{"compound": "Ti0.8B0.2O1.38N0.35–Si3Ge interface", "method": "ML-r2SCAN with hybrid band edges", "remark": "a learned potential made the glass; this method failed a lab check", "conduction band offset of Ti0.8B0.2O1.38N0.35 with respect to Si3Ge [eV]": 0.26}
{"compound": "Np2Ga8SbAs9", "space_group": "Cmmm", "method": "ML-r2SCAN", "shear modulus G [GPa]": 42.7}